Values estimated by a neural network (not calculations):

[ML-r2SCAN+rVV10 with HSE06 band edges] trigonal RbKPb2Sb2 [P3m1], Na at the K position (remark: further charges may be stable): E(0/-) - E_VBM = 0.6 eV
[ML-hybrid DFT (HSE06)] orthorhombic Sr4AlVO8 [Pmc21], Li at the Sr position (remark: further charges may be stable): E(0/-) - E_VBM = 0.9 eV
[ML-hybrid DFT (HSE06)] SrIn2Se4 [Fddd], Se vacancy (remark: further charges may be stable): E(0/-) - E_VBM = 2.5 eV
[ML-r2SCAN+rVV10 with HSE06 band edges] Cs2Se3 [Cmc21], Cs vacancy (remark: further charges may be stable): E(0/-) - E_VBM = 0.7 eV
[ML-hybrid DFT (HSE06)] In3AsO6 [P-1], O on As's site (remark: further charges may be stable): E(0/-) - E_VBM = 1.5 eV
[ML-hybrid DFT (HSE06)] monoclinic BiCuO2 [P21/m], N at the O position (remark: further charges may be stable): E(0/-) - E_VBM = 0.4 eV
[ML-hybrid DFT (HSE06)] tetragonal MgBeTe2 [I-42d], antisite Mg on the Be sublattice (remark: further charges may be stable): E(0/-) - E_VBM = 3.0 eV
[ML-r2SCAN with HSE06 band edges] GaVO4 [Cmcm], N on O's site (remark: further charges may be stable): E(0/-) - E_VBM = 2.3 eV